Neural-network predictions for known or invented materials (not first-principles results)

orthorhombic CoH28C34N6Cl6 (Pca2_1, orthorhombic) was studied in ML-r2SCAN+rVV10 shifted to the HSE06 gap, where its Abbe number Vd equals 28.0.
Within ML-r2SCAN+rVV10 shifted to the HSE06 gap, BaCa4Bi2Se8 (Pmm2) is found to have an Abbe number Vd of 6.6.
Within ML-r2SCAN shifted to the HSE06 gap, trigonal Li2SrGeO4 (P3_121, trigonal) is found to have an Abbe number Vd of 52.7.
monoclinic PbMgAuF6 (C2/c, monoclinic) was studied in ML-r2SCAN shifted to the HSE06 gap, where its Abbe number Vd equals 10.4.